Surrogate-model predictions

Task: estimate the ML-r2SCAN+rVV10 result for a cubic KCl(100)/cubic Ag2O(100) stack.
Answer: work of separation W_sep 0.6 J m-2

Q: What does ML-r2SCAN+rVV10 give for an orthorhombic BaAg2(011)/monoclinic MoTe2(001) stack?
A: The work of separation W_sep is 0.9 J m-2.

Q: What does ML-r2SCAN+rVV10 give for an orthorhombic TiB(210)/hexagonal Ti2AlN(10-10) stack?
A: The work of separation W_sep is 2.2 J m-2.

Q: What does ML-r2SCAN+rVV10 give for a tetragonal CaHI(001)/orthorhombic Sb2S3(101) stack?
A: The work of separation W_sep is 0.2 J m-2.

Q: What does ML-r2SCAN+rVV10 give for Pm-3m ScRh3(110) on P-3m1 CaI2(0001) (remark: this method failed a lab check: work of separation)?
A: The work of separation W_sep is 0.7 J m-2.

Q: What does ML-r2SCAN+rVV10 give for a tetragonal TiGa3(112)/orthorhombic InPO4(010) stack (remark: this method failed a lab check: work of separation)?
A: The work of separation W_sep is 1.3 J m-2.

Task: estimate the ML-r2SCAN+rVV10 result for Fm-3m CaO(100) on I4/mmm Pr2O2Te(101).
Answer: work of separation W_sep 0.7 J m-2

Q: What does ML-r2SCAN+rVV10 give for a cubic Rh(100)/orthorhombic LaOS(110) stack (remark: this method failed a lab check: work of separation)?
A: The work of separation W_sep is 1.8 J m-2.